Q: What does ML-r2SCAN+rVV10 give for TaNi2Te2Se (space group P21/m)?
A: The R(450 nm) is 40.9 %.

Q: What does ML-r²SCAN give for LaPdPtGa2 (space group P63/m)?
A: The R(450 nm) is 44.5 %.

Q: What does ML-r²SCAN give for GeHfPt4Zn2 (space group P4/mmm)?
A: The R(450 nm) is 50.5 %.

Q: What does ML-r²SCAN give for Ba2Ag3Sn (space group Imm2)?
A: The R(450 nm) is 48.6 %.

Task: estimate the ML-r²SCAN result for Sr5Pd2Au (space group I4/mcm).
Answer: R(450 nm) 48.5 %

Task: estimate the ML-r²SCAN result for SrIrTiGa2 (space group I-4m2).
Answer: R(450 nm) 48.0 %

Q: What does ML-r²SCAN give for VCr2Co3B12 (space group P4/nmm)?
A: The R(450 nm) is 48.3 %.

Task: estimate the ML-r2SCAN+rVV10 result for AgBi2VTe4 (space group P2/m).
Answer: R(450 nm) 59.0 %